# Properties predicted by machine learning for materials that may not exist

ML-r2SCAN meta-GGA run on orthorhombic Au8 Be3 Cu1 La6 Sn2 (Ima2, orthorhombic) finished: real part of the dielectric function at 633 nm = -2.9
ML-r2SCAN meta-GGA run on tetragonal lanthanum manganese phosphide LaMn2P2 (I4/mmm, tetragonal) finished: real part of the dielectric function at 633 nm = 5.9
ML-r2SCAN meta-GGA run on orthorhombic Sb2 Si2 Ti5 (Cmce, orthorhombic) finished: real part of the dielectric function at 633 nm = 2.4
ML-r2SCAN meta-GGA run on orthorhombic Au8 Ba1 Ge6 Pt5 (Cmmm, orthorhombic) finished: real part of the dielectric function at 633 nm = -2.4